ML-DFT (r2SCAN) gives NbCr₃AlS₈ (R3m) (at a temperature of 300 K) an isotopically pure lattice thermal conductivity of 8.8 W/m·K.